Machine-learning estimates, not calculations

formula  symmetry  case  theory  remark  result
quartz-type GeO2  -  Ca_Ge-Ti_Ge complex  ML-HSE06  shallow levels aren't counted  thermodynamic +2/+1 level above the valence band 0.55 eV
HfZrO4  Pc  La on the Hf sublattice directly beside an interstitial O atom, an ordered alloy  ML-predicted HSE06  shallow levels aren't counted  thermodynamic +1/-1 level above the valence band 1.19 eV
monoclinic ZrO2  -  cadmium substituting for zirconium next to substitutional tungsten on the zirconium sublattice  ML-predicted HSE06  shallow levels aren't counted  0/-1 charge-state transition energy above the VBM 3.41 eV
monoclinic HfO2  -  1NN complex of the O vacancy with one Li atom in an interstitial position  surrogate HSE06  shallow levels aren't counted  E(+1/0) − E_VBM 4.76 eV
zinc-blende AlAs  F-43m  nearest-neighbor pair of a H atom at an interstitial site and the As vacancy  surrogate HSE06  shallow levels aren't counted  position of the +2/0 level above the VBM 0.83 eV
rhombohedral LaAlO3  R-3c  nearest-neighbour configuration of Sb substituting for La and Ca occupying one La site  surrogate HSE06  shallow levels aren't counted  (-1/-3) level measured from the valence band maximum 4.73 eV
silicon  -  In on Si's site next to Zn on Si's site  ML-predicted HSE06  shallow levels aren't counted  thermodynamic +1/0 level above the valence band 0.01 eV
diamond-cubic Ge  Fd-3m  C interstitial immediately neighbouring an extra Li atom between lattice sites  ML-predicted HSE06  shallow levels aren't counted  0/-1 thermodynamic level (from VBM) 0.73 eV